Output of a DFT surrogate for materials that may not exist (not simulated directly)

ML-r2SCAN+rVV10 run on BL CuC2S2O6F6 (remark: this method failed a lab check) finished: work of separation W_sep = 0.162 J/m^2
ML-r2SCAN+rVV10 run on BL Zn3Si2O5(OH)4 (remark: this method failed a lab check) finished: work of separation W_sep = 0.349 J/m^2